Estimates for ideal, clean interfaces

Formula, Functional, Remark, Work of separation (WoS) [J m-2]
film of Ti3O(0001) [P-31c] on Ba3V2O8(0001) [R-3m], ML-estimated r2SCAN+rVV10, this method failed a lab check: work of separation, 0.51